Machine-learning estimates, not calculations

| Compound | Case | Functional | Fermi-level-dependent binding energy at the host's own trapped hole's level [eV] |
|---|---|---|---|
| Hf0.5Zr0.5O2 in hafnia's polar orthorhombic form, with Hf and Zr in alternate (001) planes | nearest-neighbour pair of substitutional Cu on the Hf site and the Cr_i defect | surrogate HSE06 | 1.05 |